Ca2MnTaO6 (P21/c) by ML-r2SCAN+U+rVV10 => lead of parallel spins over the best other order -5 meV per magnetic atom